ordered Hg₀.₅Zn₀.₅Te [I4̄2d, tetragonal]; ML-r2SCAN; e⁻ polaron binding energy 2 meV
InGaTeSeS [C2/m, monoclinic]; ML-r2SCAN+rVV10 and r2SCAN; e⁻ polaron binding energy 17 meV
Na₂PaUO₆ [P2₁/c, monoclinic]; ML-r2SCAN; e⁻ polaron binding energy 234 meV
TlBr₃ [C2/m, monoclinic]; ML-r2SCAN+rVV10 and r2SCAN; e⁻ polaron binding energy 32 meV